NdYbS3 sample notes — ML-estimated thermal conductivity should be 0.80 W/(m K).

At room temperature the ML-estimated heat conductivity of TlYS2O8 is approximately 1.1 W/(m K).

As a reference point, KYS2O6 has an ML-estimated thermal conductivity of 0.023 W/(cm K).

Panel (b): TiAg2SrSe4, room-temperature ML-estimated thermal conductivity 0.9 W/m·K.